Values estimated by a neural network for real and hypothetical materials (not calculations).

With ML-PBE0, we obtain for Ca₂ZrGeSi₂Te₁₀ (space group P1̄, No. 2) a static dielectric constant κ of 15.8.
Calculations on BaVCdInPS4 (space group P4/mmm) with ML-r2SCANh yield a static dielectric constant κ of 15.4.
Calculations on AlOF (space group Pmmn) with ML-r2SCAN and r2SCAN+rVV10 yield a static dielectric constant κ of 6.29.
With ML-r2SCAN+rVV10 and HSE06, we obtain for C₄H₁₀Cl₂ScN₂ (space group P1̄, No. 2) a static dielectric constant κ of 4.29.
With ML-r2SCAN and r2SCAN+rVV10, we obtain for Ba₅SeS₄ (space group Immm, No. 71) a static dielectric constant κ of 12.5.
Calculations on YV₂Cr₃Cl₆F₁₆ (space group Pc, No. 7) with ML-r2SCAN+U and HSE06 yield a static dielectric constant κ of 7.0.
Calculations on the tantalum platinum vanadium oxide TaPtVO₆ (space group P3̄1c, No. 163) with ML-DFT (r2SCAN) yield a static dielectric constant κ of 46.5.
With ML-r2SCAN and r2SCAN+rVV10, we obtain for Ag2BeSiTe2Se2 (space group Fmm2) a static dielectric constant κ of 10.2.
With ML-PBEsol+U, we obtain for the scandium bismuth oxide Sc₂Bi₄O₉ (space group C2/m, No. 12) a static dielectric constant κ of 39.3.
Calculations on the thallium zirconium selenide Tl₂ZrSe₃ (space group P2₁/m, No. 11) with ML-DFT (r2SCAN) yield a static dielectric constant κ of 30.3.
Calculations on the calcium vanadium oxide Ca₃V₅O₁₂ (space group R3̄c, No. 167) with ML-r2SCAN+U and HSE06 yield a static dielectric constant κ of 17.4.
Calculations on Ni7(SeO3)6Cl2 (space group R-3) with ML-r2SCAN+U and HSE06 yield a static dielectric constant κ of 6.8.